# Values estimated by a neural network (not first-principles results)

Calculations on a neutral Al vacancy in Ba3Al2Te6 (P-4) (Al-rich) with ML-r2SCAN+rVV10 yield a formation energy of 3.16 eV. With ML-r²SCAN, we obtain for a neutral vacant Ga site in triclinic BaGa₂ZrO₆ (P1̄) (gallium chemical potential at its upper limit) a formation energy of 8.33 eV. Calculations on a neutral vacant Te site in monoclinic La₆Ge₃SeTe₂ (C2/m) (tellurium chemical potential at its upper limit) with ML-r²SCAN yield a formation energy of 4.29 eV. With ML-r2SCAN+rVV10, we obtain for a neutral P vacancy in CuP10 (P-1) (P-rich) a formation energy of 1.43 eV. With ML-r²SCAN, we obtain for a neutral vacant O site in trigonal MnPdPtO₆ (P3̄1c) (oxygen chemical potential at its upper limit) a formation energy of 2.14 eV. With ML-r²SCAN, we obtain for a neutral Ge vacancy in MgGeO3 (R-3) (Ge-rich) a formation energy of 11.01 eV. Calculations on a neutral vacant Pd site in cubic Sr₅Y₂Pd₁₇ (F4̄3m) (palladium chemical potential at its upper limit) with ML-r²SCAN yield a formation energy of 0.59 eV. With ML-r2SCAN+rVV10, we obtain for a neutral vacant S site in triclinic CsSbS₂ (P1̄) (sulfur chemical potential at its upper limit) a formation energy of 1.56 eV. Calculations on a neutral O vacancy in HoRhO3 (Pnma) (O-rich) with ML-r²SCAN yield a formation energy of 3.89 eV. Calculations on a neutral Th vacancy in YbTh31 (Pm-3m) (Th-rich) with ML-r²SCAN yield a formation energy of 1.57 eV. With ML-r2SCAN+U, we obtain for a neutral vacant O site in orthorhombic C₃H₂N₆O₂ (P2₁2₁2₁) (oxygen chemical potential at its upper limit) a formation energy of 1.35 eV. With ML-r²SCAN, we obtain for a neutral vacant Ga site in orthorhombic Ga₇Ge₂ (Pmna) (gallium chemical potential at its upper limit) a formation energy of 0.24 eV. With ML-r2SCAN+rVV10, we obtain for a neutral vacant Te site in monoclinic Na₈SiBa₂Te₃ (C2) (tellurium chemical potential at its upper limit) a formation energy of 4.13 eV. Calculations on a neutral U vacancy in U3Ge (Pm-3m) (U-rich) with ML-r²SCAN yield a formation energy of 1.42 eV. Calculations on a neutral vacant O site in orthorhombic LiTiNbO₅ (Cmc2₁) (oxygen chemical potential at its upper limit) with ML-r²SCAN yield a formation energy of 5.40 eV. With ML-r²SCAN, we obtain for a neutral Cd vacancy in Ag2CdGeS4 (Pc) (Cd-rich) a formation energy of 3.26 eV. With ML-r²SCAN, we obtain for a neutral vacant Y site in orthorhombic CaY₂O₄ (Pnma) (yttrium chemical potential at its upper limit) a formation energy of 13.09 eV. With ML-r²SCAN, we obtain for a neutral vacant Se site in monoclinic LiSr₂AlP₂Se (P2/m) (selenium chemical potential at its upper limit) a formation energy of 4.98 eV. With ML-r²SCAN, we obtain for a neutral vacant O site in tetragonal Aurivillius-phase barium bismuth titanate (oxygen chemical potential at its upper limit) a formation energy of 3.81 eV. Calculations on a neutral vacant vanadium site in monoclinic Be₃AlV₂O₈ (P2₁/m) (vanadium chemical potential at its upper limit) with ML-r2SCAN+U yield a formation energy of 5.19 eV. With ML-r2SCAN+rVV10, we obtain for a neutral vacant Se site in orthorhombic TlSSe (Pnna) (selenium chemical potential at its upper limit) a formation energy of 0.67 eV. Calculations on a neutral vacant Te site in orthorhombic NaGaTe₂ (Pmc2₁) (tellurium chemical potential at its upper limit) with ML-r2SCAN+rVV10 yield a formation energy of 1.73 eV. With ML-r²SCAN, we obtain for a neutral Ni vacancy in ScNi2Si2 (I4/mmm) (Ni-rich) a formation energy of 1.57 eV. With ML-r²SCAN, we obtain for a neutral vacant O site in orthorhombic inverse perovskite Ca₃GeO (Pnma) (oxygen chemical potential at its upper limit) a formation energy of 7.27 eV. With ML-r2SCAN+U, we obtain for a neutral O vacancy in GeSiB2As4O13 (P1) (O-rich) a formation energy of 3.27 eV. With ML-r²SCAN, we obtain for a neutral vacant Y site in orthorhombic Y₅Rh₆In (Immm) (yttrium chemical potential at its upper limit) a formation energy of 3.20 eV. With ML-r2SCAN+U, we obtain for a neutral vacant O site in monoclinic MnAs₂O₄ (P2₁/c) (oxygen chemical potential at its upper limit) a formation energy of 3.34 eV. With ML-r²SCAN, we obtain for a neutral vacant Ge site in tetragonal HfTaZnGe₂Au (I4/mmm) (germanium chemical potential at its upper limit) a formation energy of 1.34 eV. With ML-r2SCAN+U, we obtain for a neutral vacant O site in triclinic KC₂O₂N₅ (P1̄) (oxygen chemical potential at its upper limit) a formation energy of 1.24 eV. With ML-r²SCAN, we obtain for a neutral vacant Al site in monoclinic Al₂HfO₅ (P2/m) (aluminum chemical potential at its upper limit) a formation energy of 12.02 eV. Calculations on a neutral vacant P site in tetragonal P₄Se₄ (I4̄2m) (phosphorus chemical potential at its upper limit) with ML-r²SCAN yield a formation energy of 0.83 eV. With ML-r²SCAN, we obtain for a neutral vacant N site in monoclinic Mg₃V₂N₅ (P2₁) (nitrogen chemical potential at its upper limit) a formation energy of 2.68 eV.